crystal; space group; case; functional; formation energy [eV]
LiAgBeAl2S5; P21; neutral Be vacancy, Be-rich; ML-r2SCAN; 4.57